Estimated by a model fitted to DFT

Calculations on the B_Hf-O_Hf pair in monoclinic HfO2 with estimated HSE06 (remark: shallow levels aren't counted) yield a transition level above valence band (-3/-4) of 4.6 eV.